Surrogate-model predictions

Within estimated r2SCAN+rVV10, Fm-3m TbN(100) on R-3m CdCN2(01-12) is found to have an interfacial work of separation of 1.01 J/m^2.
the SrSb₂O₆(112̄0) [P3̄1m]/SrCaSn(100) [Pnma] interface was studied in estimated r2SCAN+rVV10, where its interfacial work of separation equals 2.08 J/m^2.
Within estimated r2SCAN+rVV10, the Cr₃Si(100) [Pm3̄n]/YZn(100) [Pm3̄m] interface is found to have an interfacial work of separation of 3.41 J/m^2.
R-3m Ge4As2Te7(0001) on Fm-3m Be2C(111) was studied in estimated r2SCAN+rVV10, where its interfacial work of separation equals 0.39 J/m^2.